Surrogate-model predictions

α-Al2O3, complex formed by a Be-for-Al substitution and a Ca-for-Al substitution by ML-HSE06 (remark: shallow levels aren't counted) => (-/2-) double acceptor level above the valence band 2.12 eV
3C-SiC, complex formed by a B-for-C substitution and the Be interstitial by surrogate HSE06 => E_bind (neutral pair from neutral constituents, energy cost of separating the pair) 3.31 eV
HfO2 [Pca21], B on Hf's site next to Ti on Hf's site by estimated HSE06 => E_bind (B_Hf[-] + Ti_Hf[-] ⇌ (B_Hf–Ti_Hf)[2-], energy cost of separating the pair) 0.12 eV